Neural-network predictions for real and hypothetical materials (not first-principles results).

Formula  Symmetry  Case  Functional  Remark  VBM depth below vacuum [eV]
Rb2TiCl6  Fm-3m  (100) surface, from the bulk band edges  ML-r2SCAN+rVV10  -  6.33
triclinic CaGaGe2Li7Te8(0 1 1) slab  P1  from the bulk band edges  ML-HSE06  -  5.07
tetragonal AlO3Ti(1 1 0) slab  P4mm  from the bulk band edges  ML-r2SCAN  -  3.75
AgAl(PO4)2  C2/m  (10-1) surface, from the bulk band edges  ML-HSE06  -  9.13
monoclinic AlCa2O6P(0 1 0) slab  P21/c  from the bulk band edges  ML-HSE06  -  7.83
K3YBi2S6  C2/m  (001) surface, from the bulk band edges  ML-HSE06  -  2.97
monoclinic AsK3Mg2O6(2 0 -1) slab  C2/m  from the bulk band edges  ML-HSE06  -  3.99
monoclinic Ga2MgO6Si(0 1 0) slab  P21/c  from the bulk band edges  ML-r2SCAN  -  7.84
triclinic BaLiO9P3(-1 1 1) slab  P-1  from the bulk band edges  ML-r2SCAN  -  8.06
Gd3Al5Te12  Ia-3d  (110) surface, from the bulk band edges  ML-r2SCAN  -  5.69
rhombohedral BiFeSr3Te6(11-20) slab  R-3c  from the bulk band edges  ML-HSE06  -  4.14
trigonal samarium(III) bromide (SmBr3)  P-3c1  (10-12)-oriented surface, from the bulk band edges  ML-r2SCAN  4f levels left out  7.54
hexagonal O10Ra5Ru2(10-10) slab  P63/mmc  from the bulk band edges  ML-r2SCAN  -  3.01
monoclinic AsCs3O3S(0 2 1) slab  P21/m  from the bulk band edges  ML-HSE06  -  4.77
tetragonal CeO4Ti(2 1 1) slab  I41md  from the bulk band edges  ML-r2SCAN  -  6.90
rhombohedral CaHgTe2(11-20) slab  R3m  from the bulk band edges  ML-HSE06  -  5.30